Within ML-DFT (r2SCAN), Ga2Ca [Fd-3m, cubic] is found to have an electron-phonon resistivity at 300 K of 15.3 micro-ohm cm.
H_i in orthorhombic Mo3Sc2O12 was studied in ML-DD-RSH-CAM (remark: further charges may be stable), where its ε(0/+) − E_v equals 5.37 eV.
a-Al2O3 covered by crystalline Hf3WC4, with 4.5 interfacial O atoms per nm² was studied in ML-DFT (r2SCAN) (remark: a learned potential made the glass), where its unrelaxed work of separation equals 2.74 J m-2.
Within ML-DFT (r2SCAN), Fe3Al4ScY8O24 [P2_1/c, monoclinic] is found to have a static ε_r of 21.5.